Estimates, from a fitted model

# ML-estimated heat of formation [eV atom⁻¹]; ML-estimated volume per atom [Å³]
protactinium fluoride PaF5: -3.88 15.37
thorium iron silver chloride ThFeAg2Cl9: -1.46 25.3
Th3V2: -0.03 24.8
UGeS4: -1.12 23.1
Sr6Th4AlO10F11: -4.07 14.99
cesium thorium bromide Cs2ThBr6: -2.15 37.9
K2ThF6: -3.86 15.72
thorium telluride ThTe2: -1.40 30.8